In0.875Ga0.125As–Al0.5Ga0.5As0.625Sb0.375 heterointerface, (001) orientation, at the in-plane lattice constant of GaAs by ML-HSE06 + SOC (remark: this method failed a lab check) => conduction band offset Ec(Al0.5Ga0.5As0.625Sb0.375) − Ec(In0.875Ga0.125As) 0.92 eV
BL TaMn2Te3 by ML-r2SCAN+rVV10 (remark: this method failed a lab check) => work of adhesion (Wad) 0.333 J m⁻²
amorphous Sb80Nb20 oxide by ML-r2SCAN+rVV10 (remark: a learned potential made the glass) => dens. 5.43 g/cm^3
orthorhombic LaTa2Nb6Ga6W8 in Pmmm, orthorhombic by ML-DFT-r2SCAN => plasma frequency 3.10 eV
monoclinic CaLa(SeLa3) in P21/c, monoclinic by ML-r2SCAN+U => estimated energy band gap 0.00 eV
amorphous Si82Sc10Al8 oxide by ML-DFT-HSE06 (remark: a learned potential made the glass) => estimated band gap (tail states included) 5.93 eV
Al0.0625Ga0.9375As0.0625Sb0.9375–Al0.125Ga0.875Sb heterointerface, (110) orientation, at the in-plane lattice constant of InAs by ML-HSE06 + SOC (remark: this method failed a lab check) => conduction band offset Ec(Al0.125Ga0.875Sb) − Ec(Al0.0625Ga0.9375As0.0625Sb0.9375) 0.15 eV
orthorhombic SnGe3O8 in Immm, orthorhombic, Sb atom occupying a Sn lattice site (Sb_Sn) by ML-DFT-HSE06 (remark: further charges may be stable) => (+1/0) donor level above the valence band 3.32 eV
monoclinic Ba2Mn2SiGe3S12 in Cm, monoclinic by ML-r2SCANh => E_form -1.11 eV atom⁻¹
Ca3CrN4 in Pnma by ML-DFT-r2SCAN => mh 2.12 m_0
P42/mnm MgF2(100) on F-43m AlSb(110) by ML-r2SCAN+rVV10 (remark: this method failed a lab check) => ideal work of separation (W_sep) 0.59 J m⁻²
orthorhombic K2HgS2 in Ibam, orthorhombic by ML-DFT-HSE06 => estimated energy band gap 2.82 eV
C15 SrPt2, (111) surface by ML-r2SCAN+rVV10 => E_vac − EF 2.73 eV
HfO2-SiO2-Ta2O5 glass (34.5 mol% SiO2 and 14.9 mol% Ta2O5, balance HfO2) by ML-r2SCAN+rVV10 (remark: a learned potential made the glass) => tensile modulus 96 GPa
tetragonal Y8Sb6TeSeO11 in P4/mmm, tetragonal by ML-DFT-r2SCAN => E_form -2.72 eV atom⁻¹
Os3Al on top of SiO2 by ML-DFT-r2SCAN (remark: a learned potential made the glass) => unrelaxed Wad 1.02 J m⁻²